According to ML-r2SCAN+rVV10 with HSE06 band edges, O at the S position (OS) in SrS3 (space group P-421m) (remark: further charges may be stable) has a transition level above valence band (+1/0) of 0.54 eV.
At the ML-DFT-HSE06 level, Br at the O position (BrO) in C8H5CoKO5 (space group C2/c) (remark: further charges may be stable) shows a transition level above valence band (+1/0) of 2.00 eV.
According to ML-DFT-HSE06, S at the O position (SO) in LuY3O6 (space group C2) (remark: further charges may be stable) has a transition level above valence band (+1/0) of 1.20 eV.
At the ML-r2SCAN with HSE06 band edges level, Te at the As position (TeAs) in BeSnAs2 (space group I-42d) (remark: further charges may be stable) shows a transition level above valence band (+1/0) of 1.15 eV.
According to ML-DFT-HSE06, Tb at the Ca position (TbCa) in CaBe2Sb2 (space group P-3m1) (remark: further charges may be stable; 4f levels left out) has a transition level above valence band (+1/0) of 0.71 eV.
According to ML-DFT-HSE06, a F-site vacancy (v_F) in NaVF6 (space group R-3) (remark: further charges may be stable) has a transition level above valence band (+1/0) of 3.12 eV.
According to ML-DFT-HSE06, a Si-site vacancy (VSi) in Mg2SiSe4 (space group I-4) (remark: further charges may be stable) has a transition level above valence band (+1/0) of 1.29 eV.
According to ML-r2SCAN+rVV10 with HSE06 band edges, interstitial In (In_i) in LiInS2 (space group R-3m) (remark: further charges may be stable) has a transition level above valence band (+1/0) of 2.57 eV.
According to ML-r2SCAN+rVV10 with HSE06 band edges, interstitial Te (Te_i) in Sr5Ge2TeO8 (space group P1) (remark: further charges may be stable) has a transition level above valence band (+1/0) of 0.99 eV.
At the ML-DFT-HSE06 level, Li at the Zn position (LiZn) in Zn3Mo2O9 (space group P21/m) (remark: further charges may be stable) shows a transition level above valence band (+1/0) of 0.49 eV.
According to ML-r2SCAN+rVV10 with HSE06 band edges, Sn on Fr's site in Fr2AgAs (space group Cmcm) (remark: further charges may be stable) has a transition level above valence band (+1/0) of 0.89 eV.
According to ML-DFT-HSE06, S on As's site in Rb3Al2As3 (space group P21/m) (remark: further charges may be stable) has a transition level above valence band (+1/0) of 1.87 eV.